Machine-learning estimates, not calculations

Formula	Theory	Remark	Work of separation [J/m^2]
film of Bi(0001) on PbF2(110)	ML-predicted r2SCAN+rVV10	this method failed a lab check: a work of adhesion's change between two substrates	0.2
NbRh3(100) (Pm-3m) grown on AlO2H(100) (Pnma)	ML-predicted r2SCAN+rVV10	this method failed a lab check: work of separation	0.7
Fe3Al(100) (Fm-3m) grown on CoPt(001) (P4/mmm)	ML-predicted r2SCAN+rVV10	-	5
BaAg2(121) (Imma) grown on CoSi(100) (P2_13)	ML-predicted r2SCAN+rVV10	-	2
IrO2(100) (P4_2/mnm) grown on NbRh3(110) (Pm-3m)	ML-predicted r2SCAN+rVV10	-	4
Fd-3m YRh2(100) on Im-3m Cs(110)	ML-predicted r2SCAN+rVV10	-	1
Cu3Ge(100) (Pmmn) grown on PrB6(111) (Pm-3m)	ML-predicted r2SCAN+rVV10	-	1.7
TaB2(0001) (P6/mmm) grown on ZnSe(111)B (F-43m)	ML-predicted r2SCAN+rVV10	this method failed a lab check: work of separation	2.6
Pm-3m SmRh(100) on I4/mcm CuAl2(110)	ML-predicted r2SCAN+rVV10	-	4.2
ZrSi(010) (Cmcm) grown on SrH2(001) (Pnma)	ML-predicted r2SCAN+rVV10	this method failed a lab check: work of separation	0.9
TiSi2(111) (Fddd) grown on CoGa(110) (Pm-3m)	ML-predicted r2SCAN+rVV10	-	2.9
P4/mmm CoPt(001) on P42/mnm V8N(110)	ML-predicted r2SCAN+rVV10	-	5.2